Estimates, from a fitted model

For each compound: ML-estimated unit-cell parameter a [ångströms]; ML-estimated heat conductivity [W m⁻¹ K⁻¹]; ML-estimated Debye temperature θ_D [kelvin]
V1.13Se1.02Te0.98 (P-3m1, No. 164), 3.571, 2.48, 191
Mn2N0.658C0.1572P0.1048 (P-31m, No. 162), 5.315, 5.6, 482
iridium gallium sulfide (Ir2Ga15S15) (Pm-3m, No. 221), 8.21, 2.40, 306
NbNiO (P-62m), 5.550, 11.4, 434
sodium iron lead fluoride (Na2Fe2PbF8) (R-3m, No. 166), 6.000, 1.19, 325
barium palladium germanide (BaPd2Ge2) (P4/nmm, No. 129), 4.508, 13.0, 233
V1.03Nb0.97SC (P63/mmc, No. 194), 3.175, 20.2, 525
BaTi2H8 (I-4), 5.536, 4.39, 421
LaHF (R-3m, No. 166), 4.024, 22.0, 327
Ru-Mo compound RuMo3 (Pm-3n, No. 223), 4.721, 16.6, 408
Ir-Pd compound Ir0.03Pd0.97 (Fm-3m, No. 225), 4.792, 59, 276
lanthanum strontium manganese oxide (La0.37Sr1.63MnO4) (I4/mmm, No. 139), 4.099, 2.20, 459
sodium iron cobalt arsenide (NaFe0.92Co0.08As) (P4/nmm, No. 129), 4.012, 4.41, 276
Zr-Mn-Os compound ZrMn6Os6 (P6/mmm, No. 191), 6.37, 11.5, 369
sodium magnesium antimonide (NaMg4Sb3) (P63/mmc, No. 194), 4.563, 2.13, 227
dysprosium palladium silicide (DyPdSi) (P63/mmc, No. 194), 6.019, 12.1, 298
LiMnTiF5.58Cl0.42 (P321), 6.70, 1.88, 388
BaNiSi4O10 (P4/ncc), 7.40, 2.52, 427
SmHSi (I41md, No. 109), 4.879, 4.05, 419
Al-Ho-Tl compound Al4HoTl (F-43m, No. 216), 6.81, 22.3, 303
SrSn2Pd2 (P4/nmm), 4.625, 20.8, 195
silver barium platinum selenide (Ag2BaPtSe4) (I-42m, No. 121), 7.49, 0.482, 161
calcium iron oxide (Ca4Fe3O9) (P3, No. 143), 5.244, 4.37, 466
lanthanum molybdenum phosphide (LaMo2P2) (I4/mmm, No. 139), 3.875, 12.3, 383
Nd2Zr1.9Ti0.1O7 (Fd-3m), 10.93, 1.77, 511
Ni0.6Rh1.4P (P-62m), 6.78, 9.9, 345